Estimated by a model fitted to DFT

compound & theory & remark & work of separation [J/m²] \\
\hline
Pmmn Ag3Sn(021) on P4/mbm Hf3Si2(111) & surrogate r2SCAN+rVV10 & - & 2.8 \\
FeNi$_{3}$ (110)/ZnSe (110) junction & surrogate r2SCAN+rVV10 & this method failed a lab check: work of separation & 1.6 \\
CuTe (001)/MnPS$_{3}$ (001) junction & surrogate r2SCAN+rVV10 & this method failed a lab check: work of separation & 0.2 \\
PbSb$_{2}$O$_{6}$ (11-20)/Sr$_{2}$Si (100) junction & surrogate r2SCAN+rVV10 & - & 2.2 \\
PdTe (0001)/PtSi (101) junction & surrogate r2SCAN+rVV10 & - & 2.5 \\
TaO$_{2}$ (110)/FePt (101) junction & surrogate r2SCAN+rVV10 & - & 1.7 \\
Co$_{2}$AlSi$_{2}$ (01-11)/Pt (111) junction & surrogate r2SCAN+rVV10 & - & 4.1 \\
Ta (110)/BaMoO$_{4}$ (001) junction & surrogate r2SCAN+rVV10 & this method failed a lab check: work of separation & 2 \\
Im-3m Na(110) on Fd-3m ZrMo2(100) & surrogate r2SCAN+rVV10 & - & 1.3 \\
Bi$_{4}$Se$_{3}$ (0001)/CaCrO$_{4}$ (100) junction & surrogate r2SCAN+rVV10 & this method failed a lab check: work of separation & 0.4 \\
C2/m Hf2Te(001) on Pnma YCuS2(101) & surrogate r2SCAN+rVV10 & this method failed a lab check: work of separation & 0.8 \\
CuAl$_{2}$ (110)/Nb$_{2}$AlC (0001) junction & surrogate r2SCAN+rVV10 & - & 4 \\
MoP$_{2}$ (111)/β-Co (110) junction & surrogate r2SCAN+rVV10 & - & 3.6 \\
PrAlO$_{3}$ (11-20)/K$_{3}$OI (110) junction & surrogate r2SCAN+rVV10 & - & 0.4 \\
MoP (10-11)/NaCl (100) junction & surrogate r2SCAN+rVV10 & this method failed a lab check: work of separation & 0.4 \\
Ta$_{2}$Se$_{3}$ (10-1)/ZnSiO$_{3}$ (110) junction & surrogate r2SCAN+rVV10 & this method failed a lab check: work of separation & 0.6 \\
RuAl(110) on TaN(11−20) (ε-TaN structure) & surrogate r2SCAN+rVV10 & this method has passed no lab check, and failed one on pairs that react & 3.2 \\
cubic C (110)/Ba$_{2}$ZrS$_{4}$ (001) junction & surrogate r2SCAN+rVV10 & - & 1 \\
InTaO$_{4}$ (11-1)/MgTe$_{2}$ (100) junction & surrogate r2SCAN+rVV10 & - & 0.8 \\
CuPd (110)–LaAlO$_{3}$ (11−20) interface & surrogate r2SCAN+rVV10 & this method failed a lab check: a work of adhesion's change between two substrates & 1.4 \\
A15 W (100)/Bi$_{2}$Ru$_{2}$O$_{7}$ (100) junction & surrogate r2SCAN+rVV10 & - & 5.1 \\
Zr$_{3}$Si (100)/CaF$_{2}$ (110) junction & surrogate r2SCAN+rVV10 & this method failed a lab check: work of separation & 1.3 \\
P63/mmc Tm(10-10) on P63/mmc WS2(0001) & surrogate r2SCAN+rVV10 & this method failed a lab check: work of separation & 1.7 \\
rhombohedral LaAlO$_{3}$ (10-14)/ScAlO$_{3}$ (001) junction & surrogate r2SCAN+rVV10 & - & 3.4 \\
Re (0001)–WB (110) interface & surrogate r2SCAN+rVV10 & this method has passed no lab check, and failed one on pairs that react & 4.5 \\
Cu2ZnGeS4(103) covered by Ni3N(11-21) & surrogate r2SCAN+rVV10 & this method failed a lab check: work of separation & 1.7 \\
Tm (0001)/GaS (0001) junction & surrogate r2SCAN+rVV10 & this method failed a lab check: work of separation & 1.8 \\
TiGa$_{3}$ (001)/Sc$_{3}$InN (110) junction & surrogate r2SCAN+rVV10 & - & 2.1 \\
Ag$_{3}$Sn (100)/BaCu$_{2}$O$_{2}$ (100) junction & surrogate r2SCAN+rVV10 & this method failed a lab check: work of separation & 1 \\
tetragonal BaTiO$_{3}$ (110)/AgGaSe$_{2}$ (110) junction & surrogate r2SCAN+rVV10 & - & 1 \\
Fe (100)/Nd$_{2}$O$_{2}$S (0001) junction & surrogate r2SCAN+rVV10 & this method failed a lab check: work of separation & 1.5 \\
BaMoO$_{3}$ (100)/SnF$_{3}$ (100) junction & surrogate r2SCAN+rVV10 & this method failed a lab check: work of separation & 1.8 \\